Output of a DFT surrogate for real and hypothetical materials (not calculations)

| formula | symmetry | method | result |
|---|---|---|---|
| ThMgCu | P-62m | ML-DFT-r2SCAN | intraband plasma frequency 3.08 eV |
| Ba4SrNiGe4 | P-62m | ML-DFT-r2SCAN | intraband plasma frequency 1.60 eV |
| Hf3ZrSc4N4 | Pm | ML-DFT-r2SCAN | intraband plasma frequency 2.88 eV |
| Fe3PtPd12 | P4/mmm | ML-DFT-r2SCAN | intraband plasma frequency 5.10 eV |
| Zr3IrAuN2 | Cmcm | ML-DFT-r2SCAN | intraband plasma frequency 3.23 eV |
| Sc6Bi3Sb2Te | C2/m | ML-r2SCAN+rVV10 | intraband plasma frequency 3.00 eV |
| SrMgRhZn | R3m | ML-DFT-r2SCAN | intraband plasma frequency 4.41 eV |
| Cu5Te2F | P21/c | ML-r2SCAN+rVV10, from the Fermi surface | average plasma frequency 1.63 eV |
| TaNbZn4Ga2 | P4/mmm | ML-DFT-r2SCAN | intraband plasma frequency 4.05 eV |
| La2Ag4ZnSi3 | P-4m2 | ML-DFT-r2SCAN | intraband plasma frequency 4.11 eV |
| Zn4AgPd12Au | R3 | ML-DFT-r2SCAN | intraband plasma frequency 3.94 eV |
| La2Zn3Ge | P-6m2 | ML-DFT-r2SCAN | intraband plasma frequency 2.78 eV |
| ScFePd6 | Fm-3m | ML-DFT-r2SCAN | intraband plasma frequency 4.28 eV |
| FeSb5 | Amm2 | ML-DFT-r2SCAN | intraband plasma frequency 2.96 eV |
| TeCo2Zn | P4/mmm | ML-DFT-r2SCAN | intraband plasma frequency 3.43 eV |
| Hf10Ti10BiC18N | Cm | ML-DFT-r2SCAN | intraband plasma frequency 3.27 eV |
| BaPd2InGa | P-1 | ML-r2SCAN, from the Fermi surface | average plasma frequency 3.69 eV |
| YSnSe3 | I4/m | ML-r2SCAN, from the Fermi surface | average plasma frequency 2.32 eV |
| HfNiRhIr | Pmmm | ML-DFT-r2SCAN | intraband plasma frequency 5.12 eV |
| FeAl2Ge | Immm | ML-DFT-r2SCAN | intraband plasma frequency 2.94 eV |
| BaLa2Ag | R-3m | ML-DFT-r2SCAN | intraband plasma frequency 2.48 eV |
| KTb2Ga2Cu4Sb4Au8 | P-1 | ML-DFT-r2SCAN | intraband plasma frequency 3.42 eV |
| Ag8InCa2 | C2/m | ML-DFT-r2SCAN | intraband plasma frequency 5.23 eV |
| Ca3Ge2Si4 | C2/m | ML-DFT-r2SCAN | intraband plasma frequency 3.03 eV |
| ThSi | Fm-3m | ML-DFT-r2SCAN | intraband plasma frequency 2.01 eV |
| La3Ga4Ge4 | C2/m | ML-DFT-r2SCAN | intraband plasma frequency 3.17 eV |
| Y4C3N | Pm-3m | ML-DFT-r2SCAN | intraband plasma frequency 4.11 eV |
| Zr4Al2CoPd8 | I4/mmm | ML-r2SCAN, from the Fermi surface | average plasma frequency 3.24 eV |
| RhZn2Ga | P21/m | ML-DFT-r2SCAN | intraband plasma frequency 5.24 eV |
| Sc2Au2In3Ge | Cm | ML-DFT-r2SCAN | intraband plasma frequency 3.38 eV |
| SrPdSnGa2 | Imm2 | ML-DFT-r2SCAN | intraband plasma frequency 5.09 eV |
| Ni2Pt6B | Fm-3m | ML-DFT-r2SCAN | intraband plasma frequency 4.35 eV |